Neural-network predictions for materials that may not exist:

We ran ML-r2SCAN on Ca3MnPd10Pt in P-3m1 and found that its plasma frequency is 3.15 eV.
When K in Ru at 900 K is calculated with ML-r2SCAN, the free energy of segregation to grain boundaries is -1.68 eV.
We ran ML-r²SCAN+rVV10 on monolayer PtSe2 on Fe(110) and found that its unrelaxed work of separation is 1.81 J/m².
When the GeAs2 bilayer is calculated with ML-r²SCAN+rVV10 (remark: this method failed a lab check), the work of separation is 0.319 J/m².
When Si16Sb15Te69 glass is calculated with an ML model of a learned potential, the density is 5.13 g/cm³.
When arsenic triselenide (010) covered by thorium diselenide (101) is calculated with ML-r²SCAN+rVV10 with HSE06 band edges, the valence offset (film less substrate) is -0.14 eV.
We ran ML-r2SCAN on tetragonal K2BiPaO6 in P4_2nm (remark: without LO-TO splitting) and found that its top optical phonon is 741 cm⁻¹.
We ran ML-r²SCAN+rVV10 on hexagonal Si23H22SeO8F14 in P6_3/mmc and found that its mean electron mass is 2.37 electron masses.